Estimated by a model fitted to DFT

When P-31c Ti3O(10-11) on Pnma IrSi(101) is calculated with ML-estimated r2SCAN+rVV10, the work of separation (WoS) is 4.4 J m-2. We ran ML-estimated r2SCAN+rVV10 on the F-43m CdS(110)/I-42m Cu₂CdGeTe₄(110) interface and found that its work of separation (WoS) is 0.69 J m-2. When the F-43m BAs(100)/I-42d SiO₂(001) interface is calculated with ML-estimated r2SCAN+rVV10, the work of separation (WoS) is 1.82 J m-2. When the P-3m1 Mg₃Nb₆O₁₁(01-12)/I-42m Cu₂CdSiTe₄(001) interface is calculated with ML-estimated r2SCAN+rVV10, the work of separation (WoS) is 1.11 J m-2.